According to ML-r²SCAN+rVV10, non-crystalline Zr–Si–O–N (29.5 at.% Zr, 7.9 at.% Si, 38.2 at.% O and 24.4 at.% N) (remark: a learned potential made the glass) has a ρ of 5.08 g/cc.
According to ML-r²SCAN+rVV10, amorphous Si51Hf30Zn19 oxide (remark: a learned potential made the glass) has a ρ of 4.89 g/cc.
At the ML-r²SCAN+rVV10 level, lanthanum selenide (La3Se4) (space group C2/m) shows a predicted band gap of 0.00 eV.
At the ML-DFT-r2SCAN level, Sc solute in Ni at 800 K shows an intergranular segregation free energy of -0.91 eV.
According to ML-DFT-r2SCAN, an amorphous SiO2/HfO2 gate stack with 10.9×10¹⁴ cations/cm² in its 50% W–50% Nb oxide dipole layer (remark: a learned potential made the glass; this method failed a lab check; the HfO2 is largely crystalline) has a threshold voltage shift of -0.211 V.
At the ML-r²SCAN+U level, a neutral O vacancy in Ra3Gd2O7 (space group Ccce) (O-rich) shows an E_form of 0.68 eV.
At the ML-DFT-HSE06 level, Th3Cr3Ni3B7O24 (space group Pm-3m) shows a predicted band gap of 4.61 eV.
According to ML-DFT-r2SCAN, rubidium copper niobium chloride (RbCuNb3Cl9) (space group P-1) has a hole eff. mass of 7.1 m₀.
At the ML-r²SCAN+rVV10 with HSE06 band edges level, substitutional cobalt on the aluminum site in strontium aluminum arsenide (Sr3AlAs3) (space group Cmce) (remark: further charges may be stable) shows a charge-state transition level (+1/0) referenced to the VBM of 0.24 eV.
At the ML-r²SCAN with HSE06 band edges level, a RhPb2 contact to GaN(10-10) (remark: this method failed a lab check) shows a Schottky barrier Φn of 1.40 eV.
According to ML-DFT-r2SCAN, the (10-10) surface of PaAl3 (space group P63/mmc) has a surface energy σ of 1.42 J/m^2.
According to ML-DFT-r2SCAN, sodium palladium arsenide (Na3PdAs3) (space group C2/m) has a shear modulus of 18.6 GPa.
At the ML-r²SCAN+rVV10 level, non-crystalline Sn26.4Mg4.6Ga3.2In1.4O64.3 (remark: a learned potential made the glass) shows an E_form of -1.88 eV/atom.
According to ML-r²SCAN+rVV10, CuPd(110) on YF3(001) (β-YF3 structure) (remark: this method failed a lab check) has a work of separation W_sep of 0.72 J/m^2.
At the ML-r²SCAN+rVV10 level, ordered BaTe0.5Se0.5 (space group R3m) shows a mean κ_lat at 300 K with no phonon–isotope scattering (r2SCAN phonon BTE) of 3.13 W/mK.
According to ML-r²SCAN+rVV10 with HSE06 band edges, Pnma NiSi(001) on F-43m ZnSe(100) (remark: this method failed a lab check) has a Schottky barrier Φn of 1.04 eV.
At the ML-r²SCAN+rVV10 level, rubidium silver tantalum selenide (RbAg2TaSe4) (space group I222) shows a hole eff. mass of 0.50 m₀.
According to ML-DFT-HSE06, sodium rhenium oxide (Na3ReO5) (space group P3_121) has a predicted band gap of 4.11 eV.
According to an ML model of a dielectric-dependent hybrid + SOC, a β-In0.25Ga1.75O3/β-Al1.25In0.5Ga0.25O3 heterostructure, (001) orientation, at the in-plane lattice constant of β-Ga2O3 (remark: this method failed a lab check) has an Ev(β-In0.25Ga1.75O3) - Ev(β-Al1.25In0.5Ga0.25O3) of 0.13 eV.
According to ML-DFT-r2SCAN, the (110) surface plane of Na4PdAu intermetallic (space group P4/mcc) has a surface energy σ of 0.39 J/m^2.
At the ML-r²SCAN+rVV10 level, SrZnAg3Au intermetallic (space group P-4) shows a plasma energy of 4.67 eV.
At the ML-DFT-HSE06 level, the (001) surface of Cu2MgSiSe4 (space group I-42m) (from the bulk band edges) shows an IP of 5.36 eV.
According to ML-DFT-r2SCAN, an amorphous SiO2/HfO2 stack with an oxide layer whose cations are 75% technetium and 25% phosphorus (remark: a learned potential made the glass; this method failed a lab check; the HfO2 is largely crystalline) has a threshold voltage shift of -0.252 V.
According to an ML model of the study of a defect (r²SCAN, against HSE06's band edges), Al on Ti's site in TiSnSe3 (space group Pnma) (remark: further charges may be stable) has a defect formation enthalpy at mid-gap EF under the growth conditions most favourable to the defect of 0.41 eV.